Surrogate-model predictions

[ML-hybrid DFT (HSE06)] C (Fd-3m, no. 227), P(C)-Te(C) associate: Eb (positive = bound) for neutral pair from neutral constituents = 0.78 eV
[surrogate hybrid DFT (HSE06)] AlAs, C(i)-Mn(i) associate: Eb (positive = bound) for neutral pair from neutral constituents = 1.89 eV
[ML-hybrid DFT (HSE06)] baddeleyite (ZrO2), Te(O)-F(i) associate: Eb (positive = bound) for neutral pair from neutral constituents = 1.64 eV
[ML-predicted hybrid DFT (HSE06)] wurtzite AlN (P63mc), Ca on Al's site next to W on Al's site: Eb (positive = bound) for Ca(Al)⁻ + W(Al)⁺ ⇌ (Ca(Al)–W(Al))⁰ = 0.68 eV